Zr solute in Mo at 600 K was studied in ML-r2SCAN meta-GGA, where its free energy of segregation to grain boundaries equals -0.62 eV.
Within an ML model of the study of adsorption in HSE06 (starting from r2SCAN's structures), the (0001) PdCu2Co16Fe19Y4 surface (P-6m2) is found to have an adsorption energy of NH3 by HSE06 of -0.97 eV.
In0.25Ga0.75Sb/In0.1875Al0.8125As0.8125Sb0.1875 on InAs0.625P0.375(001) was studied in ML-HSE06 + SOC (remark: this method failed a lab check), where its electron barrier from the first layer into the second equals 0.12 eV.
Within ML-r2SCAN with HSE06 band edges, the interface between YB2 and CdSe(0001) (remark: this method failed a lab check) is found to have an electron barrier of -0.44 eV.
Within ML-r2SCAN+rVV10, Mn2TeCl2 (I-4m2) is found to have a mean electron mass of 1.80 electron masses.
The (021) surface of Rb2Te2 (Pbam) was studied in ML-r2SCAN meta-GGA, where its surface energy equals 0.23 J/m².
Within ML-r2SCAN+rVV10 with HSE06 band edges, 1L-HfS2 on an Ir(100) electrode (remark: this method failed a lab check) is found to have an electron barrier of 0.67 eV.
1L-WSi2N4 on a VTe2 electrode was studied in ML-r2SCAN+rVV10, where its unrelaxed work of separation equals 0.29 J/m².
Within ML-r2SCAN meta-GGA, Pd in Rh at 600 K is found to have a free energy of segregation to grain boundaries of -0.24 eV.
KBi3O4I2 (Amm2) was studied in ML-r2SCAN meta-GGA, where its hole mass equals 1.28 m_e.
Within ML-r2SCAN meta-GGA, MgAuSb2 (P4/nmm) is found to have an estimated band gap of 0.00 eV.
Within ML-r2SCAN+rVV10, amorphous In10Te74Se16 (remark: a learned potential made the glass) is found to have a formation energy of -0.02 eV/atom.